formula; space group; case; method; lattice thermal conductivity [W/m-K]
ordered LiYMg₀.₅Zn₀.₅F₆; P-3; temperature: 300 K; ML-DFT (r2SCAN); 2.79
ordered Mg₀.₅Zn₀.₅WO₄; P1; temperature: 300 K; ML-r2SCAN+U; 3.7
ordered Ba₀.₅Sr₀.₅S; R-3m; temperature: 300 K; ML-r2SCAN+rVV10; 6.2
Cs₂RbNpSe₄; P2; temperature: 300 K; ML-r2SCAN+rVV10; 0.53
GdGeF₇; P2₁/c; temperature: 300 K; ML-DFT (r2SCAN); 2.24
AlV₃S₆; P-1; temperature: 300 K; ML-r2SCAN+rVV10; 3.55
CsErTe₂; C2/m; temperature: 300 K; ML-r2SCAN+rVV10; 1.72
CaGe(GaO₃)₂; R-3; temperature: 300 K; ML-DFT (r2SCAN); 10.1